| Formula | Functional | Remark | Energy of formation (E$_{form}$) [eV per atom] |
|---|---|---|---|
| non-crystalline As-S-Si (36 at.% S and 21 at.% Si, balance As) | ML-r2SCAN+D3 | a learned potential made the glass | -0.24 |
| non-crystalline S-Si-Sb-Se (17 at.% Si, 16 at.% Sb and 7 at.% Se, balance S) | ML-r2SCAN+D3 | a learned potential made the glass | -0.40 |
| non-crystalline silicon magnesium tantalum oxide (Si$_{0.78}$Mg$_{0.18}$Ta$_{0.04}$O$_{1.84}$) | ML-r2SCAN | a learned potential made the glass | -2.91 |
| non-crystalline S-Ge-Te (23 at.% Ge and 9 at.% Te, balance S) | ML-r2SCAN+D3 | a learned potential made the glass | -0.15 |
| non-crystalline Te-As-Sb-Ge-Se (30 at.% As, 18 at.% Sb, 16 at.% Ge and 4 at.% Se, balance Te) | ML-r2SCAN+D3 | a learned potential made the glass | 0.06 |
| non-crystalline aluminum silicon yttrium oxide (Al$_{0.6}$Si$_{0.21}$Y$_{0.19}$O$_{1.605}$) | ML-r2SCAN | a learned potential made the glass | -3.22 |
| non-crystalline SiTaAlON (23.2 at.% Si, 10 at.% Ta, 2.5 at.% Al, 42.4 at.% O and 21.9 at.% N) | ML-r2SCAN | a learned potential made the glass | -2.19 |
| non-crystalline silicon aluminum strontium oxide (Si$_{0.71}$Al$_{0.22}$Sr$_{0.07}$O$_{1.82}$) | ML-r2SCAN | a learned potential made the glass | -2.99 |
| non-crystalline Ge-Si-Te-Sb (28 at.% Si, 26 at.% Te and 11 at.% Sb, balance Ge) | ML-r2SCAN+D3 | a learned potential made the glass | 0.04 |
| non-crystalline SiYON (31.8 at.% Si, 3.1 at.% Y, 58.6 at.% O and 6.5 at.% N) | ML-r2SCAN | a learned potential made the glass | -2.75 |
| non-crystalline Se-As-S-Sb (30 at.% As, 28 at.% S and 3 at.% Sb, balance Se) | ML-r2SCAN+D3 | a learned potential made the glass | -0.02 |
| non-crystalline silicon hafnium strontium oxide (Si$_{0.63}$Hf$_{0.3}$Sr$_{0.07}$O$_{1.93}$) | ML-r2SCAN | a learned potential made the glass | -3.06 |